ML-r²SCAN predicts that Ni3Sn [P63/mmc] has a mean linear thermal expansion at 300 K of 12.3 ppm/K. ML-r2SCAN, quasi-harmonic to first order predicts that MnP-type RhGe has a mean linear thermal expansion at 300 K by r2SCAN of 10.4 10⁻⁶/K. ML-r²SCAN gives BaGa$_2$O$_4$ [No. 4] a mean linear thermal expansion at 300 K of 7.8 ppm/K. ML-r2SCAN, quasi-harmonic to first order gives B$_3$Pb$_2$CO$_8$ [No. 166] a mean linear thermal expansion at 300 K by r2SCAN of 8.2 10⁻⁶/K. ML-r2SCAN, quasi-harmonic to first order gives Mg4Cd4FeS9 [P-62c] a mean linear thermal expansion at 300 K by r2SCAN of 7.2 10⁻⁶/K. ML-r2SCAN, quasi-harmonic to first order predicts that Hf17TiO19N11 [Cm] has a mean linear thermal expansion at 300 K by r2SCAN of 4.6 10⁻⁶/K. ML-r2SCAN+rVV10, quasi-harmonic to first order gives CoTeSe [No. 198] a mean linear thermal expansion at 300 K by r2SCAN of 12.3 10⁻⁶/K. ML-r2SCAN, quasi-harmonic to first order gives Na$_4$MgSeS$_2$ [No. 2] a mean linear thermal expansion at 300 K by r2SCAN of 25.9 10⁻⁶/K. ML-r²SCAN predicts that Sr2TiNb6V4N9 [P4/mmm] has a mean linear thermal expansion at 300 K of 6.4 ppm/K. ML-r2SCAN, quasi-harmonic to first order gives MnIn$_2$GaCu$_2$ [No. 129] a mean linear thermal expansion at 300 K by r2SCAN of 19.1 10⁻⁶/K. ML-r2SCAN, quasi-harmonic to first order gives Sr$_2$SnO$_4$ [No. 139] a mean linear thermal expansion at 300 K by r2SCAN of 10.3 10⁻⁶/K. ML-r2SCAN, quasi-harmonic to first order gives Sr3VO3 [Cmcm] a mean linear thermal expansion at 300 K by r2SCAN of 12.7 10⁻⁶/K.